Neural-network predictions for materials that may not exist (not first-principles results)

[ML-r2SCAN+rVV10 shifted to the HSE06 gap] C3H5N3O4S (P-1, no. 2): Abbe number = 41
[ML-r2SCAN meta-GGA] In3Ta (P-31m): ratio of absorption cross-section to particle volume for a small sphere suspended in water at wavelengths of 400 to 700 nm = 10 μm²/μm³
[ML-r2SCAN meta-GGA] Cu-Ag-Zn compound Cu2Ag5Zn4 (C2/m, no. 12): P-wave velocity V_P = 4.0 km/s
[ML-r2SCAN+U] SmCoTeO6 (P-31c, no. 163), at a temperature of 300 K: median heat-carrier speed = 2.9 km/s
[ML-r2SCAN+rVV10] ordered Ra2NI0.2Br0.8 (R-3m, no. 166): predicted E_g^dir (with SOC) = 1.0 eV
[ML-r2SCAN+rVV10 shifted to the HSE06 gap] KLiInBr3 (potassium lithium indium bromide) (P1, no. 1): limiting efficiency of a 0.5-micrometre-thick solar cell based on the direct absorption spectrum = 0 %
[ML-r2SCAN meta-GGA] PdSi64 (palladium silicide) (P-43m, no. 215): ΔE to next CB = 0.1 eV
[ML-HSE06 hybrid DFT] TaAl2GeN5 (P4, no. 75): predicted smallest direct band-gap energy E_g,dir = 2.6 eV
[ML-r2SCAN+rVV10 shifted to the HSE06 gap] BaSn4O5 (Immm): refractive index for 589 nm light polarised parallel to the c-axis = 2.7
[ML-r2SCAN+rVV10] AcGd12LuGa2Bi2Te6 (P4mm, no. 99): Poisson's ratio (μ) = 0.26
[ML-r2SCANh] Pb3ZrO5 (P21): mean atomic volume = 18 Å^3/atom
[ML-r2SCAN meta-GGA] Ca-Pd-Sc compound CaPd4Sc5 (P4/mmm, no. 123): bulk-to-shear modulus ratio = 2.4
[ML-r2SCAN+rVV10] BaMg2As2 (P-3m1), at 300 K: wavenumber below which vibrational modes carry 50% of the heat current = 61 cm^-1
[ML-r2SCAN meta-GGA] Ca-Ag-Sn-Au compound Ca4Ag9Sn6Au3 (Fm-3m, no. 225): Im ε_inter at ħω = 5 eV = 4.8
[ML-r2SCAN+rVV10] C10H7F2N3O (P-1, no. 2): Poisson's ratio (μ) = 0.32
[ML-HSE06 hybrid DFT] Rb9SrNb2Ag3O9 (I2_13, no. 199): predicted band gap with SOC = 1.9 eV
[ML-r2SCAN meta-GGA] SrLiScSe3 (strontium lithium scandium selenide) (P2_1/m, no. 11), at a temperature of 300 K: percent of heat-carrying phonon scattering due to four-phonon processes = 8
[ML-r2SCAN meta-GGA] SrSiP2 (I-42d, no. 122), at a temperature of 300 K: phonon thermal diffusivity = 1.3 mm²/s
[ML-HSE06 hybrid DFT] LaAgSn2Se4 (C2/c): predicted smallest direct band-gap energy E_g,dir = 1.4 eV
[ML-r2SCAN+U] CsCaLa2Cr4O14 (P4/mbm, no. 127): spin-wave bandwidth = 71 meV
[ML-r2SCAN meta-GGA] Sr8MnAl16Pd3Au4 (Amm2): Young's modulus (Y) = 90 GPa
[ML-r2SCAN meta-GGA] Y-Rh-Hf compound YRh2Hf (I4/mmm, no. 139): mean sound velocity v_m = 2.1 km/s
[ML-r2SCAN meta-GGA] K2Pd3O4 (potassium palladium oxide) (P-1, no. 2): Fröhlich polaron constant α of conduction electrons = 4
[ML-r2SCAN meta-GGA] AgTeSeO6 (P-31c, no. 163): plasmonic quality factor −ε_1/ε_2 at 633 nm = 0.0